Approximate values: calculated results with some random noise added.

The approximate HSE06 data give the binding energy (positive if they attract) (between neutral defects) for the Ga_In-Si_In complex in bixbyite diindium trioxide (Ia-3) as about 0.8 eV.
The binding energy (positive if they attract) (between neutral defects) for the Ca_Hf-Si_Hf complex in monoclinic hafnium(IV) oxide (remark: the host may rearrange around Ca_Hf–Si_Hf(0); the host may rearrange around Ca_Hf(0)), according to approximate HSE06, is about 2.00 eV.
The approximate HSE06 value of the binding energy (positive if they attract) (between neutral defects) for C on B's site next to C on N's site in h-BN (P63/mmc) is about 4.6 eV.
Applied to the Ca_Al-Hf_Al complex in wurtzite aluminium nitride, approximate HSE06 gives the binding energy (positive if they attract) (between neutral defects) as 4.5 eV.
Approximate HSE06 predicts the binding energy (positive if they attract) (between neutral defects) for the S_Ge-O_i complex in alpha-germanium to be 0.66 eV.
We report the approximate HSE06 binding energy (positive if they attract) (between neutral defects) for the Vac_Se-Vac_Zn complex in cubic zinc monoselenide as about 3.35 eV.
For a system consisting of the La_Zr-N_O complex in monoclinic zirconium(IV) oxide (P21/c), the approximate HSE06 binding energy (positive if they attract) (between neutral defects) is about 1.9 eV.
If you need the binding energy (positive if they attract) (between neutral defects) for Be on Al's site next to Sc on Al's site in wurtzite AlN (P63mc), approximate HSE06 gives 0.13 eV.
